Machine-learning estimates, not calculations

Pt (001) on a polar orthorhombic hafnia-structured ZrO<sub>2</sub> (110) substrate
functional: estimated r2SCAN+rVV10
remark: this method failed a lab check: a work of adhesion's change between two substrates
interface separation energy: 1.69 J m-2

monoclinic MoO<sub>2</sub> (10-1) with a hexagonal YCu<sub>5</sub> (10-10) overlayer
functional: estimated r2SCAN+rVV10
work of separation per unit area: 2.73 J m-2